# A fitted model's guesses for known or invented materials

[ML-r2SCAN+rVV10 shifted to the HSE06 gap] MoNCl3 (P-1): Abbe number = 7.4
[ML-r2SCAN+rVV10 shifted to the HSE06 gap] AgKCs2O2 (P42/mnm): Abbe number = 16.1
[ML-r2SCAN shifted to the HSE06 gap] K3RbBe2H8 (P-3m1): Abbe number = 33.1
[ML-r2SCAN shifted to the HSE06 gap] B4Cu4O4Se3S (P4mm): Abbe number = 14.1
[ML-r2SCAN shifted to the HSE06 gap] Rb2SrSnO4 (I-4): Abbe number = 30.0
[ML-r2SCAN shifted to the HSE06 gap + spin-orbit coupling] RhCaF6 (C2/m): Abbe number = 17.4
[ML-r2SCAN shifted to the HSE06 gap] Hg4V2NbPO13 (Cm): Abbe number = 15.3
[ML-r2SCAN+rVV10 shifted to the HSE06 gap] Pb2Cu10O4(WO3)4Cl7 (Cm): Abbe number = 10.9
[ML-r2SCAN+rVV10 shifted to the HSE06 gap] C16H14ILa3As2 (P1): Abbe number = 12.1
[ML-r2SCAN+U+rVV10 shifted to the HSE06 gap] CrRbGeCl6 (P312): Abbe number = 15.5
[ML-r2SCAN+rVV10 shifted to the HSE06 gap] C12H19Mo3O3 (P21): Abbe number = 12.9
[ML-r2SCAN+rVV10 shifted to the HSE06 gap] NaAg2TaSe4 (P-42m): Abbe number = 10.0
[ML-r2SCAN shifted to the HSE06 gap + spin-orbit coupling] CoMg2Cs2Sb3O12 (P-1): Abbe number = 20.8
[ML-r2SCAN+U+rVV10 shifted to the HSE06 gap] C5H6MnN2O6 (P21/c): Abbe number = 28.2
[ML-r2SCAN shifted to the HSE06 gap] SrCaGa4O8 (P21): Abbe number = 41.7
[ML-r2SCAN shifted to the HSE06 gap] RbKF3 (P-1): Abbe number = 19.0
[ML-r2SCAN+U shifted to the HSE06 gap] CoSrF4 (I4/mcm): Abbe number = 71
[ML-r2SCAN shifted to the HSE06 gap] InEr2K3O6 (P1): Abbe number = 37.7
[ML-r2SCAN shifted to the HSE06 gap] SmNaP2S7 (P21/c): Abbe number = 17.7
[ML-r2SCAN shifted to the HSE06 gap + spin-orbit coupling] BiNaCs2Br6 (P21/c): Abbe number = 9.8
[ML-r2SCAN+rVV10 shifted to the HSE06 gap] ZnH2SBr2 (Cmc21): Abbe number = 30.1
[ML-r2SCAN+rVV10 shifted to the HSE06 gap] Ca2Rb2S5 (Cmcm): Abbe number = 17.3
[ML-r2SCAN+U shifted to the HSE06 gap] Cu2K6O7 (P21/c): Abbe number = 6.22
[ML-r2SCAN+rVV10 shifted to the HSE06 gap] KBaPS4 (Pnma): Abbe number = 21.9